Q: What does ML-DFT (r2SCAN) give for the (111) face of LiLaNdBiO6 in P2_1, #4?
A: The surface energy is 1.0 J/m².

Task: estimate the ML-r2SCAN+U result for Mg3Ni2Fe3LuO11 in R3m, #160.
Answer: bulk modulus 174 GPa

Task: estimate the ML-DFT (r2SCAN) result for CuNiIrS4 in Imma, #74.
Answer: formation energy -0.5 eV per atom

Q: What does ML-r2SCAN+rVV10 with HSE06 band edges give for the BiPO4(10-10) (P3_121)/LuVO4(100) (I4_1/amd) heterointerface?
A: The valence offset (film less substrate) is -0.2 eV.

Task: estimate the ML-r2SCAN with HSE06's shift result for amorphous Si56Ga27Na17 oxide (remark: a learned potential made the glass; this method failed a lab check).
Answer: estimated Tauc gap 5.0 eV

Task: estimate the ML-r2SCAN+rVV10 result for glassy Ga0.37Al0.1Ge0.18Se0.35 (remark: a learned potential made the glass).
Answer: Young's modulus 62 GPa

Task: estimate the ML-DFT (r2SCAN) result for BeHf deposited on amorphous Al2O3 (remark: a learned potential made the glass; this method failed a lab check).
Answer: effective work function 3.6 eV

Q: What does ML-RPBE give for the (211) face of Hf4Pd5Sn4 in P-43m, #215?
A: The adsorption energy of N by RPBE is -1.6 eV.

Q: What does ML-DFT (r2SCAN) give for the (110) face of BaScZn10 in Pmmm, #47?
A: The work function is 3.4 eV.

Task: estimate the ML-DFT (r2SCAN) result for the (001) face of TiV4C4 in I4/m, #87.
Answer: adsorption energy of HCOO by r2SCAN -2.6 eV

Task: estimate the ML-DFT (r2SCAN) result for the (10-12) face of MgTi2B6 in P6_3/mmc, #194.
Answer: surface energy 2.9 J/m²

Task: estimate the ML-DFT (r2SCAN) result for the (100) face of Nb3Pd2Cu in P4/mmm, #123.
Answer: surface energy 2.3 J/m²

Q: What does ML-DFT (r2SCAN) give for the (001) surface of BaCaAlIn8 in Pmn21?
A: The work function is 3.4 eV.

Task: estimate the ML-DFT (r2SCAN) result for Ag3MnCu2 in R-3, #148.
Answer: estimated band gap 0.0 eV

Task: estimate the ML-DFT (r2SCAN) result for Tb deposited on GaN(10-10).
Answer: interface energy -2.5 J/m²

Q: What does ML-DFT (r2SCAN) give for the dilute limit of Pt doping in In in I4_1/amd, #141?
A: The heat of solution from its element is -0.5 eV.

Task: estimate the ML-DFT (r2SCAN) result for Pb2UO2(BO4)2 in P-1 (at 300 K).
Answer: isotopically pure lattice thermal conductivity 2.1 W/(m K)

Task: estimate the ML-r2SCAN+rVV10 result for NdCd(110) (Pm-3m) grown on 4H SiC(0001)A, fit 2 (remark: this method failed a lab check).
Answer: work of separation 3.1 J/m²

Q: What does ML-r2SCAN+rVV10 give for a neutral Se vacancy in Y6Sb2TeSe3 in C2/m (Se-rich)?
A: The formation energy is 4.7 eV.

Task: estimate the ML-DFT (r2SCAN) result for K2BaZn3F10 in P-1, #2.
Answer: electron effective mass 0.5 electron masses

Task: estimate the ML-DFT (r2SCAN) result for BaCa2V2O8 in R-3m, #166.
Answer: electronic permittivity 3.8

Task: estimate the ML-DFT (r2SCAN) result for HfGaIn2 in P4/mmm, #123.
Answer: formation energy -0.2 eV per atom

Task: estimate the ML-r2SCAN+rVV10 result for amorphous S36As16In6Se42 (remark: a learned potential made the glass).
Answer: density 3.8 g/cm³

Task: estimate the ML-r2SCAN with HSE06 band edges result for a H interstitial in BeCN2 in I-4m2, #119 (in the growth that favours it most) (remark: further charges may be stable).
Answer: formation energy with Fermi level in mid gap 1.9 eV